Predictions of a model fitted to DFT for materials that may not exist (not first-principles results).

| Compound | Functional | Remark | Effective metal work function [eV] |
|---|---|---|---|
| largely disordered V3Sr/a-Al2O3 interface, with 7 O/nm² at the interface | ML-r2SCAN | a learned potential made the glass; this method failed a lab check | 3.09 |
| crystalline Ti3V/a-Al2O3 interface | ML-r2SCAN | a learned potential made the glass; this method failed a lab check | 3.67 |
| crystalline Ti3AlN4 on amorphous SiO2 | ML-r2SCAN | a learned potential made the glass; this method failed a lab check | 3.40 |
| CaHf/a-SiO2 interface | ML-r2SCAN | a learned potential made the glass; this method failed a lab check | 2.98 |
| La3Pt/a-HfO2 interface | ML-r2SCAN | a learned potential made the glass; this method failed a lab check | 3.28 |
| CaPb on amorphous ZrO2 | ML-r2SCAN | a learned potential made the glass; this method failed a lab check | 3.55 |
| FeHf on amorphous HfO2 with 2 O/nm² between them | ML-r2SCAN | a learned potential made the glass; this method failed a lab check | 3.69 |
| BeNb/a-SiO2 interface | ML-r2SCAN | a learned potential made the glass; this method failed a lab check | 3.94 |